At the ML-RPBE level, the (001) surface of V3Pt4 (P4/mmm) shows an adsorption energy of H by RPBE of -0.1 eV.